According to ML-HSE06+SOC, In0.625Al0.1875Ga0.1875As/InAs0.125P0.875 on InP(001) has an estimated bandgap of In0.625Al0.1875Ga0.1875As of 0.8 eV.
According to ML-HSE06+SOC, the junction between GaAs0.4375P0.375Sb0.1875 and Si1−xGex (x = 0.75) grown on In0.1875Al0.5625Ga0.25As(110) has an estimated bandgap of GaAs0.4375P0.375Sb0.1875 of 1.1 eV.